Machine-learning estimates, not calculations

- Pnnm PtGe2(101) on Cmmm Ta5B6(010): ML-estimated r²SCAN+rVV10 separation work 3.46 J/m²
- yttrium dodecaboride (111) (Fm-3m) on Cu3Sn(100) (Pmmn): ML-estimated r²SCAN+rVV10 separation work 3.48 J/m²
- calcium stannate (001) (Pnma) on lead titanate (100) (P4mm): ML-estimated r²SCAN+rVV10 separation work 1.91 J/m²
- Fm-3m PbTe(100) on P-1 HfZrO4(001) [baddeleyite (001)]: ML-estimated r²SCAN+rVV10 separation work 0.56 J/m²
- yttrium disilicide (001) (I41/amd) on strontium tungstate (101) (I41/a): ML-estimated r²SCAN+rVV10 (remark: this method failed a lab check: work of separation) separation work 0.54 J/m²
- bismuth(01-15) (R-3m) on MgAl2Se4(0001) (R-3m): ML-estimated r²SCAN+rVV10 (remark: this method failed a lab check: work of separation) separation work 0.19 J/m²
- Fm-3m NbN(100) on Pmn21 Te2SO7(010): ML-estimated r²SCAN+rVV10 (remark: this method failed a lab check: work of separation) separation work 0.9 J/m²
- Pm-3m ZrRh3(100) on Cmcm CaAg(001): ML-estimated r²SCAN+rVV10 separation work 2.96 J/m²
- tantalum nitride (10-10) (P-6m2) on vanadium phosphide (10-10) (P63/mmc): ML-estimated r²SCAN+rVV10 separation work 1.37 J/m²
- yttrium diboride (11-20) (P6/mmm) on copper gallium oxide (01-12) (R-3m): ML-estimated r²SCAN+rVV10 (remark: this method failed a lab check: work of separation) separation work 1.41 J/m²
- chromium nitride (100) (Fm-3m) on zinc gallate (100) (Fd-3m): ML-estimated r²SCAN+rVV10 separation work 2.16 J/m²
- LaZn(110) (Pm-3m) on cesium hexafluorogermanate (110) (Fm-3m): ML-estimated r²SCAN+rVV10 (remark: this method failed a lab check: work of separation) separation work 0.52 J/m²
- Y4C5(010) (Pbam) on vanadium aluminum carbide (0001) (P63/mmc): ML-estimated r²SCAN+rVV10 separation work 4.58 J/m²
- polar orthorhombic hafnia-structured zirconia(110)/platinum(001) interface: ML-estimated r²SCAN+rVV10 (remark: this method failed a lab check: a work of adhesion's change between two substrates) ideal work of separation (W_sep) 1.69 J/m²
- TiIr3(100) (Pm-3m) on zirconium dihydride (101) (I4/mmm): ML-estimated r²SCAN+rVV10 separation work 4.03 J/m²
- CaAg(010) (Cmcm) on osmium(0001) (P63/mmc): ML-estimated r²SCAN+rVV10 separation work 2.6 J/m²
- copper(100) (Fm-3m) on ScAuSn(100) (F-43m): ML-estimated r²SCAN+rVV10 (remark: this method failed a lab check: work of separation) separation work 2.27 J/m²
- Fd-3m Si(110) on R-3 BiI3(01-12): ML-estimated r²SCAN+rVV10 separation work 0.95 J/m²
- scandium diboride (10-11) (P6/mmm) on indium nitride (10-10) (P63mc): ML-estimated r²SCAN+rVV10 (remark: this method failed a lab check: work of separation) separation work 2.43 J/m²
- Fm-3m Pd(110) on Pm-3m Ti3AlC(110): ML-estimated r²SCAN+rVV10 separation work 5.28 J/m²
- calcium titanate (001) (Pnma) on calcium zirconate (100) (Pnma): ML-estimated r²SCAN+rVV10 separation work 2.88 J/m²
- P63/mmc Mg(10-11) on Pmn21 Cu2MgSiS4(010): ML-estimated r²SCAN+rVV10 (remark: this method failed a lab check: work of separation) separation work 0.71 J/m²
- Pm-3m TlCl(110) on R-3c Cr2O3(01-12): ML-estimated r²SCAN+rVV10 separation work 0.58 J/m²
- ScRh3(111) (Pm-3m) on hafnium(10-11) (P63/mmc): ML-estimated r²SCAN+rVV10 separation work 4.84 J/m²
- tantalum carbide (100) (Fm-3m) on tantalum tetratelluride (100) (P4/mcc): ML-estimated r²SCAN+rVV10 separation work 0.76 J/m²
- Cmcm AgCuS(010) on P-4m2 Si3Ge(110) [diamond structure (100)]: ML-estimated r²SCAN+rVV10 separation work 1.77 J/m²
- KErTe2(0001) (R-3m) on indium arsenide (111)A (F-43m): ML-estimated r²SCAN+rVV10 separation work 0.32 J/m²
- dititanium carbide (111) (Fd-3m) on Cu3Au(111) (Pm-3m): ML-estimated r²SCAN+rVV10 separation work 4.12 J/m²
- triiron silicide (100) (Fm-3m) on silicon(100) (Fd-3m): ML-estimated r²SCAN+rVV10 (remark: this method failed a lab check: work of separation) separation work 4.4 J/m²
- P42/mnm ZnF2(100) on P-1 Te3SeO8(001): ML-estimated r²SCAN+rVV10 separation work 0.41 J/m²
- Fm-3m Co2MnSi(111) on Cmcm YGe(111): ML-estimated r²SCAN+rVV10 separation work 3.22 J/m²
- lanthanum(110) (Fm-3m) on CoSn(20-21) (P6/mmm): ML-estimated r²SCAN+rVV10 separation work 2.67 J/m²